Estimates for ideal, clean interfaces

Calculations on a film of L10 NbIr(110) on tetragonal Ti2N(110) with surrogate r2SCAN+rVV10 yield an interface separation energy of 4.69 J/m².
Calculations on a film of tetragonal Pt3Ge(101) on orthorhombic CuTe(001) with surrogate r2SCAN+rVV10 yield an interface separation energy of 0.91 J/m².
Calculations on a film of hexagonal Nb2AlC(0001) on hexagonal Na3Sb(10-10) with surrogate r2SCAN+rVV10 (remark: this method failed a lab check: work of separation) yield an interface separation energy of 1.28 J/m².
Calculations on a film of orthorhombic Nb5B6(010) on scheelite CaWO4(101) with surrogate r2SCAN+rVV10 (remark: this method failed a lab check: work of separation) yield an interface separation energy of 1.45 J/m².
With surrogate r2SCAN+rVV10, we obtain for a film of orthorhombic LaCrO3(110) on palmierite-type Sr3V2O8(0001) an interface separation energy of 1.37 J/m².
Calculations on P63mc Ru7B3(0001) on P63/m Si3N4(0001) with surrogate r2SCAN+rVV10 (remark: this method failed a lab check: work of separation) yield an interface separation energy of 3.91 J/m².
With surrogate r2SCAN+rVV10, we obtain for a film of cubic RuGe(100) on orthorhombic PdF4(100) an interface separation energy of 3.2 J/m².
With surrogate r2SCAN+rVV10, we obtain for a film of WC-type ZrTe(11-20) on cubic Laves phase ScNi2(110) an interface separation energy of 2.69 J/m².
With surrogate r2SCAN+rVV10, we obtain for Pnma GdAlO3(110) on Fm-3m K2Pt(111) an interface separation energy of 1.14 J/m².
With surrogate r2SCAN+rVV10, we obtain for Fm-3m TbTe(100) on Pm-3m HoRh(110) an interface separation energy of 1.46 J/m².
With surrogate r2SCAN+rVV10, we obtain for Pnma PtGe(001) on Pm-3m Ba3SnO(100) an interface separation energy of 1.76 J/m².
With surrogate r2SCAN+rVV10, we obtain for a film of fcc Pt(111) on tetragonal Fe2B(101) an interface separation energy of 4.46 J/m².
With surrogate r2SCAN+rVV10, we obtain for a film of hexagonal MnSb(10-10) on orthorhombic CoGe2(110) an interface separation energy of 2.13 J/m².
Calculations on a film of hexagonal LaGa2(10-11) on hexagonal MnSb(10-10) with surrogate r2SCAN+rVV10 yield an interface separation energy of 1.56 J/m².
Calculations on a film of cubic HfRu(110) on cubic ZnS(110) with surrogate r2SCAN+rVV10 (remark: this method failed a lab check: work of separation) yield an interface separation energy of 2.27 J/m².
With surrogate r2SCAN+rVV10, we obtain for a film of hexagonal Cd(0001) on tetragonal CuAl2(101) an interface separation energy of 1.35 J/m².
With surrogate r2SCAN+rVV10, we obtain for a film of rhombohedral GaF3(10-14) on rhombohedral SrZrN2(10-14) an interface separation energy of 1.1 J/m².
Calculations on P4/mbm Mo3B2(110) on Pnma TiB(210) with surrogate r2SCAN+rVV10 yield an interface separation energy of 5.37 J/m².
Calculations on Fm-3m Al(110) on P-3m1 La2O3(0001) with surrogate r2SCAN+rVV10 (remark: this method failed a lab check: work of separation) yield an interface separation energy of 1.06 J/m².
With surrogate r2SCAN+rVV10, we obtain for a film of tetragonal Pd4S(110) on TiSi2(010) (Cmcm) an interface separation energy of 4.4 J/m².
Calculations on a film of hexagonal TaB2(10-12) on orthorhombic NbB(010) with surrogate r2SCAN+rVV10 yield an interface separation energy of 5.77 J/m².
Calculations on a film of cubic Co2MnGa(110) on bcc Nb(110) with surrogate r2SCAN+rVV10 yield an interface separation energy of 4.59 J/m².
With surrogate r2SCAN+rVV10, we obtain for I4/mcm Pt3Ge(112) on Pm-3m TiRu(100) an interface separation energy of 5.36 J/m².
Calculations on Y(0001) on NaTaO3(120) (orthorhombic perovskite structure) with surrogate r2SCAN+rVV10 (remark: this method failed a lab check: a work of adhesion's change between two substrates) yield a work of interfacial separation per unit area of 2.02 J/m².
With surrogate r2SCAN+rVV10, we obtain for a film of hexagonal MgB2(0001) on tetragonal CuGaS2(101) (remark: this method failed a lab check: work of separation) an interface separation energy of 1.59 J/m².
With surrogate r2SCAN+rVV10, we obtain for a film of C40 NbGe2(10-10) on δ-Ni2Si(100) an interface separation energy of 3.49 J/m².
Calculations on a film of orthorhombic BaAu2P4(001) on rhombohedral YOF(0001) with surrogate r2SCAN+rVV10 yield an interface separation energy of 0.29 J/m².
With surrogate r2SCAN+rVV10, we obtain for a film of orthorhombic SrSn(001) on α-Ti3AlC2(0001) an interface separation energy of 2.04 J/m².
With surrogate r2SCAN+rVV10, we obtain for a film of cubic V3Si(110) on cubic LaPd3(110) an interface separation energy of 4.26 J/m².
Calculations on Cmcm DyCl3(010) on I41/amd Mg2NF(101) with surrogate r2SCAN+rVV10 yield an interface separation energy of 0.49 J/m².
With surrogate r2SCAN+rVV10, we obtain for a film of Td-WTe2(001) on tetragonal CsAgO(110) (remark: this method failed a lab check: work of separation) an interface separation energy of 0.37 J/m².
With surrogate r2SCAN+rVV10, we obtain for a film of orthorhombic SiS2(110) on β-NaN3(01-12) an interface separation energy of 0.21 J/m².